Estimates from a network trained on simulations (not first-principles results).

amorphous B40Si38Al22 oxynitride with 44% N
functional: ML-r²SCAN with HSE06's shift
remark: a learned potential made the glass; this method failed a lab check
predicted Tauc gap: 5.2 eV

amorphous Al<sub>21.8</sub>Si<sub>18.6</sub>O<sub>38.7</sub>N<sub>20.8</sub>
functional: ML-r²SCAN with HSE06's shift
remark: a learned potential made the glass; this method failed a lab check
predicted Tauc gap: 5.2 eV

amorphous Ge66Ca34 oxynitride with 43% N
functional: ML-r²SCAN with HSE06's shift
remark: a learned potential made the glass; this method failed a lab check
predicted Tauc gap: 3.7 eV

amorphous Sr60La22Nb18 oxide
functional: ML-r²SCAN with HSE06's shift
remark: a learned potential made the glass; this method failed a lab check
predicted Tauc gap: 4.5 eV

amorphous Al<sub>15.6</sub>Hf<sub>13.8</sub>Si<sub>13.8</sub>O<sub>13.1</sub>N<sub>43.7</sub>
functional: ML-r²SCAN with HSE06's shift
remark: a learned potential made the glass; this method failed a lab check
predicted Tauc gap: 3.7 eV

amorphous Si70Ba18P12 oxide
functional: ML-r²SCAN with HSE06's shift
remark: a learned potential made the glass; this method failed a lab check
predicted Tauc gap: 6.7 eV

amorphous barium-arsenic-selenium-sulfur (13 at.% Ba, 17 at.% As, 29 at.% Se and 41 at.% S)
functional: ML-r²SCAN with HSE06's shift
remark: a learned potential made the glass; this method failed a lab check
predicted Tauc gap: 2.0 eV

amorphous Ta82Ti18 oxide
functional: ML-r²SCAN with HSE06's shift
remark: a learned potential made the glass; this method failed a lab check
predicted Tauc gap: 4.4 eV

amorphous B-doped TiO<sub>2</sub> (17 cation % B)
functional: ML-r²SCAN with HSE06's shift
remark: a learned potential made the glass; this method failed a lab check
predicted Tauc gap: 4.0 eV

amorphous Sb26Ge12As4Se58
functional: ML-r²SCAN with HSE06's shift
remark: a learned potential made the glass; this method failed a lab check
predicted Tauc gap: 1.4 eV

amorphous Si61Li31Y8 oxide
functional: ML-r²SCAN with HSE06's shift
remark: a learned potential made the glass; this method failed a lab check
predicted Tauc gap: 6.7 eV

amorphous indium-gallium-selenium (10 at.% In, 4 at.% Ga and 86 at.% Se)
functional: ML-r²SCAN with HSE06's shift
remark: a learned potential made the glass; this method failed a lab check
predicted Tauc gap: 1.3 eV

amorphous (B<sub>0.59</sub>Y<sub>0.41</sub>)<sub>2</sub>O<sub>3</sub>
functional: ML-r²SCAN with HSE06's shift
remark: a learned potential made the glass; this method failed a lab check
predicted Tauc gap: 6.5 eV

amorphous Y<sub>30.6</sub>Al<sub>10.8</sub>O<sub>51.6</sub>N<sub>7</sub>
functional: ML-r²SCAN with HSE06's shift
remark: a learned potential made the glass; this method failed a lab check
predicted Tauc gap: 4.1 eV

amorphous Hf-Ge-Na-Ti-O (cation ratio Hf:Ge:Na:Ti = 40:31:21:8)
functional: ML-r²SCAN with HSE06's shift
remark: a learned potential made the glass; this method failed a lab check
predicted Tauc gap: 4.7 eV

amorphous Si<sub>24.7</sub>Al<sub>10.1</sub>Ca<sub>5.7</sub>O<sub>38.1</sub>N<sub>21.4</sub>
functional: ML-r²SCAN with HSE06's shift
remark: a learned potential made the glass; this method failed a lab check
predicted Tauc gap: 5.4 eV